Zr (zirconium) (#194), Y as a dilute alloying solute by ML-r²SCAN → heat of solution from its element 0.35 eV